# Surrogate-model predictions

K3O2Br [P4/mmm]
functional: ML-r2SCAN+rVV10 shifted to the HSE06 gap
onset of direct absorption at 1 per μm: 3.93 eV